Output of a DFT surrogate for known or invented materials (not calculations):

amorphous Sr79Ba21 oxide; ML-r2SCAN with HSE06's shift (remark: a learned potential made the glass; this method failed a lab check); estimated Tauc gap: 3.5 eV
β-Ga₂O₃(001) covered by Pd₃Sn; ML-r2SCAN with HSE06 band edges (remark: this method failed a lab check); barrier height ΦBn: 1.2 eV